Machine-learning estimates, not calculations

ZrSi₂ (021) on top of Sr₂PdO₃ (001) by ML-predicted r2SCAN+rVV10 (remark: this method failed a lab check: work of separation) → interfacial work of separation 1.3 J/m^2